Machine-learning estimates, not calculations

compound & case & functional & migration barrier [eV] \\
\hline
tetragonal SnO & Ge_i migration, q=0 & ML-estimated DFT-HSE06 & 0.84 \\